Learned estimates of DFT results for real and hypothetical materials (not calculations).

ML-RPBE run on orthorhombic AgNTe2 (110) surface (Cmmm) finished: DFT (RPBE) adsorption energy for S* = 0.43 eV
ML-DFT-r2SCAN run on tetragonal RhLa4S3 (100) surface (I4/mmm) finished: adsorption energy E_ads of H at the r2SCAN level = -0.60 eV
an ML model of the study of adsorption in HSE06 (starting from r2SCAN's structures) run on monoclinic Ta3Ti3Ge5 (100) surface (C2/m) finished: E_ads(O) from HSE06 = -2.10 eV
ML-DFT-r2SCAN run on orthorhombic IrFePb2O8 (010) surface (Cmmm) finished: E_ads of NH3 (r2SCAN) = -1.32 eV
ML-BEEF-vdW, on RPBE's structures run on tetragonal SnMgAg2Se4 (100) surface (I-4) finished: CO adsorption energy (BEEF-vdW) = -0.34 eV
ML-RPBE run on tetragonal magnesium silicon arsenide (211) surface (I-42d) finished: DFT (RPBE) adsorption energy for H* = -0.15 eV
ML-RPBE run on cubic CdNi6Rh12 (111) surface (Im-3) finished: DFT (RPBE) adsorption energy for O* = 0.35 eV
ML-RPBE run on cubic ZnSn4Sc (111) surface (F-43m) finished: DFT (RPBE) adsorption energy for O* = -0.51 eV
ML-RPBE run on LaOF (R-3m), (0001) surface finished: DFT (RPBE) adsorption energy for O* = 2.78 eV
ML-DFT-r2SCAN run on Mg4Mn2Ga6Pd13 (C2/m), (101) surface finished: adsorption energy E_ads of F at the r2SCAN level = -1.35 eV
ML-DFT-r2SCAN run on MnSnO3 (Cmme), (201) surface finished: adsorption energy E_ads of H at the r2SCAN level = -0.72 eV
ML-RPBE run on LaAu4In5 (C2/m), (10-1) surface finished: OH adsorption energy (RPBE) = -0.85 eV